According to ML-DFT (r2SCAN), Rb2HfF6 [P-62m] has an electron-polaron binding energy E_b of 221 meV.
At the ML-DFT (r2SCAN) level, tetragonal indium phosphate [I41/a] shows an electron-polaron binding energy E_b of 124 meV.
According to ML-DFT (r2SCAN), monoclinic As2InLi3O8 [C2/m] has an electron-polaron binding energy E_b of 148 meV.
According to ML-DFT (r2SCAN), Mg2Zn2Se3S [R3m] has an electron-polaron binding energy E_b of 22 meV.
According to ML-r2SCAN+rVV10 and r2SCAN, orthorhombic Li2MgSe4Sn [P212121] has an electron-polaron binding energy E_b of 36 meV.
According to ML-DFT (r2SCAN), hexagonal BH3O6Sr3 [P63/m] has an electron-polaron binding energy E_b of 179 meV.
According to ML-DFT (r2SCAN), tetragonal Na6S8TaV [P-4m2] has an electron-polaron binding energy E_b of 123 meV.
According to ML-DFT (r2SCAN), rhombohedral Br2CO3RbZn2 [R32] has an electron-polaron binding energy E_b of 110 meV.
At the ML-r2SCAN+rVV10 and r2SCAN level, monoclinic Mg2Se4Si [P21/c] shows an electron-polaron binding energy E_b of 42 meV.
According to ML-DFT (r2SCAN), cubic Ag6NbSe8Ta [F-43m] has an electron-polaron binding energy E_b of 9 meV.
According to ML-DFT (r2SCAN), tetragonal CdO4Sb2 [P42/mbc] has an electron-polaron binding energy E_b of 141 meV.
According to ML-r2SCAN+rVV10 and r2SCAN, triclinic C12H13CsO9 [P-1] has an electron-polaron binding energy E_b of 245 meV.
According to ML-DFT (r2SCAN), Rb2La2Ti3O10 [I4/mmm] has an electron-polaron binding energy E_b of 202 meV.
According to ML-r2SCAN+rVV10 and r2SCAN, orthorhombic AgCdSe3Y [Cmcm] has an electron-polaron binding energy E_b of 22 meV.
At the ML-DFT (r2SCAN) level, orthorhombic Gd3O7Sb [Cmcm] shows an electron-polaron binding energy E_b of 143 meV.
At the ML-DFT (r2SCAN) level, Mg2SnO4 [C2/m] shows an electron-polaron binding energy E_b of 123 meV.
At the ML-r2SCAN+rVV10 and r2SCAN level, K3YTe3 [P-1] shows an electron-polaron binding energy E_b of 66 meV.
At the ML-r2SCAN+rVV10 and r2SCAN level, monoclinic Ag2SeTe3Y2 [Cm] shows an electron-polaron binding energy E_b of 22 meV.
According to ML-r2SCAN+rVV10 and r2SCAN, C6H12Cl2GeSe2 [Cmc21] has an electron-polaron binding energy E_b of 67 meV.
According to ML-r2SCAN+rVV10 and r2SCAN, rhombohedral yttrium chloride [R-3] has an electron-polaron binding energy E_b of 191 meV.
At the ML-DFT (r2SCAN) level, orthorhombic Ir2Si3 [Pbcn] shows an electron-polaron binding energy E_b of 20 meV.
According to ML-r2SCAN+rVV10 and r2SCAN, orthorhombic Al2STe2 [Imm2] has an electron-polaron binding energy E_b of 23 meV.
According to ML-DFT (r2SCAN), monoclinic Mg2O6ScTa [P21/c] has an electron-polaron binding energy E_b of 267 meV.
According to ML-DFT (r2SCAN), monoclinic LiO7RaScSi2 [P21/m] has an electron-polaron binding energy E_b of 215 meV.
According to ML-DFT (r2SCAN), CoCu3S2 [C2/m] has an electron-polaron binding energy E_b of 14 meV.
At the ML-DFT (r2SCAN) level, BaCu2O4 [I41/a] shows an electron-polaron binding energy E_b of 106 meV.
At the ML-DFT (r2SCAN) level, triclinic Ga17N3O21 [P1] shows an electron-polaron binding energy E_b of 85 meV.
According to ML-r2SCAN+rVV10 and r2SCAN, tetragonal Al2BeSe4 [P-42m] has an electron-polaron binding energy E_b of 26 meV.
At the ML-r2SCAN+rVV10 and r2SCAN level, monoclinic Ca21CdGa14P30 [C2/c] shows an electron-polaron binding energy E_b of 30 meV.
At the ML-DFT (r2SCAN) level, K2CoO3 [P21/m] shows an electron-polaron binding energy E_b of 214 meV.
According to ML-r2SCAN+rVV10 and r2SCAN, tetragonal Cd4OSSe2 [P-4m2] has an electron-polaron binding energy E_b of 12 meV.
According to ML-DFT (r2SCAN), AlF3 [Pbca] has an electron-polaron binding energy E_b of 262 meV.